Surrogate-model predictions

We ran ML-predicted r2SCAN on Zr hopping via vacancies in SiC (F-43m) (3C, on Si's site, paired with a vacancy of Si, charge -2) and found that its migration barrier is 3.83 eV.